# Surrogate-model predictions

* ZrCoBi in F-43m: ML-r²SCAN, quasi-harmonic to first order α_V/3 at 300 K (r2SCAN) 8 10⁻⁶/K
* GeSiS3 in P2_1/c, no. 14: ML-r2SCAN meta-GGA high-frequency dielectric constant ε_∞ (r2SCAN) 5.8
* Na2Sr2UTe6 in C2/m, no. 12: ML-r²SCAN+rVV10 predicted E_g 0.7 eV
* FeBe3 in R-3m, (10-14) surface: ML-DFT-LDA E_vac − E_F 5.0 eV
* monolayer α-In2Se3 (octahedral In down) on RuO2(110): ML-r²SCAN+rVV10 with HSE06 band edges (remark: this method failed a lab check) electron barrier height 0.1 eV
* CuTaWO7 in P21/c: ML-r²SCAN+rVV10 m_e* 2.3 m₀
* Ge2Te in Cmcm, no. 63: ML-HSE06 hybrid DFT predicted E_g 0.0 eV
* Ca6Fe3Si9SnPt6 in P-1: ML-r2SCAN meta-GGA predicted E_g 0.0 eV
* Al2WO6 in Pbcn: ML-r²SCAN+U, with HSE06's ε∞ ε(0) 22
* ScRhFe5InB in Imm2, no. 44: ML-r2SCAN meta-GGA E_form -0.2 eV atom⁻¹
* RbInMo2O8 in I-4, no. 82: ML-r²SCAN+rVV10 E_form -2.1 eV atom⁻¹
* Ra2BaNiO4 in Cmcm: ML-r²SCAN+U predicted E_g 1.8 eV
* amorphous HfO2 with a BaZr metal gate: ML-r2SCAN meta-GGA (remark: a learned potential made the glass; this method failed a lab check) eWF 3.3 eV
* Ca3BiP in C2/c, neutral Ca vacancy, Ca-rich: ML-r2SCAN meta-GGA formation energy E_f 3.5 eV
* HoAgTeS in P2/m: ML-r2SCAN meta-GGA (remark: without LO-TO splitting) top zone-centre optical mode 281 cm^-1
* NaInO2 in C2/c, no. 15, (010) surface plane: ML-r2SCAN meta-GGA ionisation energy 5.1 eV
* Zr2Ni12Sb7 in P-6, no. 174, interchange of one Ni atom and one Zr atom, charge: 0: ML-r2SCAN meta-GGA energy required to interchange two atoms on nearby lattice sites 1.8 eV
* ScAl3N4(010) [Cm] [wurtzite (11-20)] on BaWO4(101) [I4_1/a]: ML-r²SCAN+rVV10 with HSE06 band edges barrier height for holes going from ScAl3N4 to BaWO4 2.3 eV
* PtBi2 on 6H-SiC(0001): ML-r²SCAN with HSE06 band edges (remark: this method failed a lab check) electron barrier height 1.3 eV
* In3H32C21N4O10 in C2, no. 5: ML-r²SCAN+rVV10 bulk modulus B_0 19 GPa
* MgHgO2 in R-3m, no. 166: ML-r²SCANh high-frequency dielectric constant 4.4
* amorphous Ge25Te19Se56: ML-r²SCAN with HSE06's shift (remark: a learned potential made the glass; this method failed a lab check) predicted E_Tauc 1.3 eV
* Mg6GaY2 in Immm, no. 71, (110) surface plane: ML-r2SCAN meta-GGA E_vac − E_F 3.5 eV
* Co0.54Fe0.38B0.08 amorphous alloy: ML-r2SCAN meta-GGA (remark: a learned potential made the glass; the modulus is about 15% above a fully relaxed glass's) elastic modulus (E) 159 GPa